Machine-learning estimates for real and hypothetical materials

Task: estimate the ML-r²SCAN+U result for the manganese vanadium bismuth oxide Mn2VBiO6 in P21/c, monoclinic.
Answer: log moment slope with log volume 0.09

Q: What does ML-r²SCAN+U give for ordered Ba2CrW0.5Mo0.5O6 in R-3m, rhombohedral?
A: The log moment slope with log volume is 0.35.

Task: estimate the ML-r2SCAN result for NiPd3Zn4 intermetallic in I4/mmm, tetragonal.
Answer: log moment slope with log volume 3.76

Q: What does ML-r²SCAN+U give for the iron tungsten oxide Fe4W2O9 in Immm, orthorhombic?
A: The log moment slope with log volume is 0.14.

Task: estimate the ML-r²SCAN+U+rVV10 result for Fe(TeH3)2Se2O4 in C2/c, monoclinic.
Answer: log moment slope with log volume 0.00

Task: estimate the ML-r2SCAN result for HfGaFeIrRh8 in P21/m, monoclinic.
Answer: log moment slope with log volume 0.67

Q: What does ML-r2SCAN give for Mn2AgZn9 in P4/mmm?
A: The log moment slope with log volume is 0.72.

Task: estimate the ML-r2SCAN result for the manganese chromium rhodium silicide MnCrRhSi in F-43m, cubic.
Answer: log moment slope with log volume 1.08

Task: estimate the ML-r2SCAN result for the barium lithium iridium oxide Ba2LiIrO6 in Fm-3m, cubic.
Answer: log moment slope with log volume 0.00

Task: estimate the ML-r2SCAN result for W5CrFe4 in P4/mmm.
Answer: log moment slope with log volume 1.84

Q: What does ML-r2SCAN give for the titanium iron phosphide Ti2Fe3P in P63/mmc, hexagonal?
A: The log moment slope with log volume is 1.63.

Q: What does ML-r2SCAN give for Ti2VPt intermetallic in P4/mmm, tetragonal?
A: The log moment slope with log volume is 5.31.

Q: What does ML-r²SCAN+U give for RbFe2Mo2O10H3 in C2/m, monoclinic?
A: The log moment slope with log volume is 0.01.

Task: estimate the ML-r2SCAN result for NbZn2Cd2FeN2 in C2/m, monoclinic.
Answer: log moment slope with log volume 0.87

Q: What does ML-r²SCAN+rVV10 give for TiCuP4Pb2Se6S6 in C2, monoclinic?
A: The log moment slope with log volume is 0.25.

Task: estimate the ML-r2SCAN result for Ti3V24Fe9W in I-4m2.
Answer: log moment slope with log volume 5.22

Q: What does ML-r2SCAN give for Ti6Mn5Ge4O25 in Cmce, orthorhombic?
A: The log moment slope with log volume is 0.13.

Q: What does ML-r2SCAN give for MoMn2GeC in Cc, monoclinic?
A: The log moment slope with log volume is 1.36.

Task: estimate the ML-r2SCAN result for the gadolinium tungsten oxide Gd2W3O12 in P-421m, tetragonal.
Answer: log moment slope with log volume -0.01

Task: estimate the ML-r2SCAN result for Ba3EuZnRh2 in Cmmm.
Answer: log moment slope with log volume -0.03

Q: What does ML-r²SCAN+rVV10 give for EuOCl in P4/nmm?
A: The log moment slope with log volume is 0.09.

Task: estimate the ML-r²SCAN+U result for La2Mn4O11 in P-1.
Answer: log moment slope with log volume 0.38

Task: estimate the ML-r2SCAN result for the niobium chromium silicide Nb2CrSi in Ama2, orthorhombic.
Answer: log moment slope with log volume 6.82

Task: estimate the ML-r2SCAN result for the cadmium vanadium selenide CdV4Se8 in C2/m, monoclinic.
Answer: log moment slope with log volume 0.32